Machine-learning estimates, not calculations

## cubic NiMnSb (100)/orthorhombic Rb<sub>2</sub>P<sub>3</sub> (111) junction
ML-estimated r²SCAN+rVV10 results
remark: this method failed a lab check: work of separation
W<sub>sep</sub>: 1.49 J m⁻²

## hexagonal Mo<sub>2</sub>GaC (0001)/orthorhombic PdSe<sub>2</sub> (001) junction
ML-estimated r²SCAN+rVV10 results
remark: this method failed a lab check: work of separation
W<sub>sep</sub>: 3.08 J m⁻²